Estimates for ideal, clean interfaces

estimated r2SCAN+rVV10 run on film of Ca₃GeO (121) on TlCl (110) finished: separation work = 1.02 J/m2